Machine-learning estimates for real and hypothetical materials (not first-principles results)

alpha-chromium, dilute limit of S doping by ML-r2SCAN meta-GGA -> dissolution energy from the elemental solute 1.29 eV
Ti6HO7 (space group Imma) by ML-r2SCAN meta-GGA -> estimated VBM–CBM gap 0.00 eV
ZnZrN (space group Pmma) by ML-r2SCAN meta-GGA -> estimated VBM–CBM gap 0.00 eV
BaNpVO₆ (space group P312, no. 149) by ML-r2SCAN meta-GGA -> estimated VBM–CBM gap 0.65 eV
(101̄4) Rb₂CdGeBr₆ surface (space group R3̄, no. 148) by ML-r2SCAN+rVV10 -> surface energy γ 0.24 J/m²
Sr₇Ti₁₄Ni₇W₂O₄₇ (space group P2₁, no. 4) by ML-r2SCAN+U -> formation energy per atom -2.91 eV per atom
Sr6Zn3Ga2Ge2Se16 (space group I213), neutral Sr vacancy, Sr-rich by ML-r2SCAN+rVV10 -> defect formation energy 6.82 eV
LiLuFeH₆ (space group F4̄3m, no. 216), at 300 K by ML-r2SCAN meta-GGA -> isotopically pure lattice thermal conductivity 5.2 W/m·K
LaAu₄Si (space group P6/mmm, no. 191) by ML-r2SCAN meta-GGA (remark: without LO-TO splitting) -> maximum zone-center phonon frequency (no LO-TO splitting) 309 cm^-1
Mg₁₁Hg₄GeSe₁₆ (space group P1, no. 1) by ML-HSEsol -> formation energy per atom -1.03 eV per atom
NaReN₂ (space group P2₁/m, no. 11) by ML-r2SCAN meta-GGA -> estimated VBM–CBM gap 0.00 eV
ZrNbPd (space group Imma, no. 74) by ML-r2SCAN meta-GGA -> free-carrier plasma frequency 3.89 eV
(001) Mn₄NbN₄ surface (space group P4̄2m, no. 111) by ML-r2SCAN meta-GGA -> work function 3.54 eV
amorphous Al₁₇.₁Si₁₅.₄Y₈.₅B₁.₇O₂₈.₇N₂₈.₇ by ML-r2SCAN meta-GGA (remark: a learned potential made the glass) -> low-frequency dielectric constant 10.9
AlNbO₃ (space group Pca2₁, no. 29) by ML-r2SCAN meta-GGA -> optical permittivity ε_opt 5.93
ML BiOI/Ni (100) interface by ML-r2SCAN+rVV10 -> work per unit area to rigidly separate the interface 0.87 J/m²